{"formula": "Pm-3m VTc(111) on I41/a AgTcO4(001)", "xc": "ML-r²SCAN+rVV10", "remark": "this method failed a lab check", "work of separation (WoS) [J m-2]": 3.7}
{"formula": "tetragonal SrHBr (001)/cubic CaO (100)", "xc": "ML-r²SCAN+rVV10", "remark": "this method failed a lab check", "work of separation (WoS) [J m-2]": 0.3}
{"formula": "Fd-3m NdMg2(111) on Fd-3m ZnAl2S4(100)", "xc": "ML-r²SCAN+rVV10", "remark": "this method failed a lab check", "work of separation (WoS) [J m-2]": 2.1}
{"formula": "cubic MnSe (100)/cubic Si (100)", "xc": "ML-r²SCAN+rVV10", "remark": "this method failed a lab check", "work of separation (WoS) [J m-2]": 1.2}
{"formula": "zircon-type HfSiO4 (101)/tetragonal AlInAs2 (112) [zincblende (110)]", "xc": "ML-r²SCAN+rVV10", "remark": "this method failed a lab check", "work of separation (WoS) [J m-2]": 0.9}
{"formula": "cubic SnF3 (100)/tetragonal SrS2 (001)", "xc": "ML-r²SCAN+rVV10", "remark": "this method failed a lab check", "work of separation (WoS) [J m-2]": 0.9}
{"formula": "Fm-3m Rb2Se(111) on Pmc21 ScAlN2(100) [wurtzite (11-20)]", "xc": "ML-r²SCAN+rVV10", "remark": "this method failed a lab check", "work of separation (WoS) [J m-2]": 0.6}
{"formula": "Fm-3m Co2FeAl(111) on Pm-3m BaZrO3(100)", "xc": "ML-r²SCAN+rVV10", "remark": "this method failed a lab check", "work of separation (WoS) [J m-2]": 2.3}